Q: What does ML-r2SCAN+U and HSE06 give for RaLaFeSnO6 in P-1, no. 2?
A: The ε(0) is 25.5.

Q: What does ML-r²SCAN give for Li5Mo7N12 in Cmc2_1, no. 36?
A: The modulus of elasticity in shear is 121 GPa.

Task: estimate the ML-r2SCAN with HSE06 band edges result for Ca on AlN(0001) (remark: this method failed a lab check).
Answer: n-type Schottky barrier height 2.29 eV

Q: What does ML-r²SCAN give for amorphous Mo28W47B25 (remark: a learned potential made the glass)?
A: The formation energy per atom (E_form) is 0.13 eV/atom.